Estimates, from a fitted model

For each compound: ML-estimated θ_D [K]; ML-estimated formation enthalpy [eV/atom]; ML-estimated bulk modulus [GPa]; ML-estimated highest zone-center phonon frequency [cm-1]
cubic SrBe13 (Fm-3c, #226): 943 -0.04 100 857
Cu2Os2O7: 399 -0.98 180 710
SrGa0.5Al0.5Ge: 281 -0.56 51 336
Co2Sb: 329 -0.06 140 273
Cu10Sc7: 337 -0.25 100 257
Ti5GaSn3: 377 -0.52 120 331
LiIO2: 242 -1.12 37 763
Ti2Y (I4/mmm): 299 -0.03 71 229
Hf6NbO: 215 -0.80 130 411
SrRh3: 261 -0.17 130 236
Ni0.82Co0.18S2: 433 -0.43 90 461
V2NiC: 546 -0.40 220 626
CdGa4P4Se: 354 -0.56 79 375
Ca2MnZn2As2O2: 275 -1.58 68 470
Rb2PdSb2: 144 -0.53 18 227
Nb20.4Ru5.7Ge3.82P0.08: 409 -0.35 220 303
CuRh2Se3.1Te0.9: 193 -0.44 90 259
CaSn2Pt2: 184 -0.81 100 204
LaSnSb2: 216 -0.77 58 150
LiHf2As3O12: 410 -2.37 90 1003
Cr0.29Mo0.71: 473 0.02 230 293
Sr2CoZn2P2O2: 296 -1.54 75 521
Si2Sb3: 217 0.03 39 387
MnIrBi3: 110 -0.08 50 181
Ca3NiRhO6: 423 -2.30 130 651
FeIr2O4: 330 -1.01 200 641
CsYS2: 268 -2.17 46 281
orthorhombic SrAg2SnSe4 (I222, #23): 162 -0.77 36 236
Ta2Sb2Ru3: 291 -0.34 200 261
VCr2C1.94N0.06: 684 -0.29 280 681
Ir0.91Se1.88S0.12: 251 -0.40 110 323
YV5.7Ti0.3Ge6: 515 -0.47 150 361